Machine-learning estimates, not calculations

Within ML-HSE06, the nearest-neighbour configuration of Sr on the Hf sublattice and Ta on the Zr sublattice in HfZrO4 (Pc) (an ordered alloy) is found to have a binding energy (positive if they attract) (Sr_Hf(-2) + Ta_Zr(0) → Sr_Hf–Ta_Zr(-2)) of 0.17 eV. Mg on Si's site next to S on Si's site in 4H-SiC was studied in surrogate HSE06, where its binding energy evaluated at the conduction band's bottom equals 0.61 eV. Within estimated HSE06, a complex of substitutional P on the Zn sublattice and a Cl interstitial in wurtzite ZnO is found to have a reaction energy gain for P_Zn(+1) + Cl_i(+1) → P_Zn–Cl_i(+2) of 0.09 eV. N on As's site next to Sc on Ga's site in zinc-blende GaAs was studied in ML-estimated HSE06, where its E_B (neutral) equals 0.54 eV. A Nb_Si substitution beside Na replacing a Si atom in α-quartz SiO2 was studied in estimated HSE06, where its binding energy for E_F pinned at mid-gap equals 3.12 eV. Within ML-estimated HSE06, a nearest-neighbor pair of interstitial H and a Te atom occupying a Ge site in diamond-cubic Ge (Fd-3m) is found to have a pair binding energy for a Fermi level at the conduction band's bottom of 1.3 eV. Aluminum replacing a hafnium atom next to interstitial iron in baddeleyite-type HfO2 was studied in ML-HSE06, where its fixed-charge binding energy for Al_Hf(-1) + Fe_i(+1) → Al_Hf–Fe_i(0) equals 1.05 eV. Within estimated HSE06, the first-neighbour pair formed by F substituting for O and substitutional Na on the Ga site in β-Ga2O3 is found to have a binding energy (positive if they attract) (between neutral defects) of 4.35 eV. Within surrogate HSE06, a complex of calcium at an indium site and tellurium at a phosphorus site in ZB InP is found to have a charge-conserving binding energy for Ca_In(-1) + Te_P(+1) → Ca_In–Te_P(0) of 0.44 eV. An extra, interstitial Cr atom beside In substituting for Be in wurtzite BeO (P63mc) was studied in surrogate HSE06, where its charge-conserving binding energy for In_Be(-1) + Cr_i(-2) → In_Be–Cr_i(-3) equals 0.62 eV. Li on the Sn sublattice immediately neighbouring the Ti-on-Sn substitution in litharge-type SnO was studied in estimated HSE06, where its complex binding energy with E_F at the valence band's top equals 0 eV. Within estimated HSE06, F on O's site next to Sb on Mg's site in B1 MgO is found to have a charge-neutral pair binding energy of 2.33 eV. Hf on the Si sublattice and As on the Si sublattice side by side in β-Si3N4 (P63/m) was studied in surrogate HSE06, where its binding energy, neutral complex from neutral partners equals 0.49 eV. Within surrogate HSE06, the nearest-neighbour configuration of B on the Si sublattice and the Zn-on-Hf substitution in HfSiO4 (I41/amd) is found to have a binding energy when E_F lies at the valence band's top of 0.65 eV. Within surrogate HSE06, substitutional tellurium on the oxygen sublattice beside lanthanum on the silicon site in zircon, ZrSiO4 is found to have a binding energy of the pair in charge state +1 of 2.48 eV. A complex of Na at a Ga site and a N_i interstitial in wurtzite GaN was studied in surrogate HSE06, where its binding energy (positive if they attract) (Na_Ga(-2) + N_i(+1) → Na_Ga–N_i(-1)) equals 1.83 eV.